{"formula": "(100)-oriented ZnHfN₂ surface", "sg": "Pna2₁, no. 33", "case": "from the bulk band edges", "xc": "ML-HSE06", "ionization potential [eV]": 5.26}
{"formula": "Si0.09375Ge0.90625/Si0.84375Ge0.15625 on Ge(110)", "xc": "ML-HSE06+SOC", "remark": "this method failed a lab check", "electron barrier from the first layer into the second [eV]": -0.36}
{"formula": "Mn2NiPd8", "sg": "P42/mcm", "xc": "ML-r²SCAN", "plasma frequency [eV]": 4.60}
{"formula": "Ca₃₁P₂Mo₃₂S₃₁", "sg": "P1, no. 1", "xc": "ML-vdW-DF3-opt2", "estimated band gap [eV]": 0.00}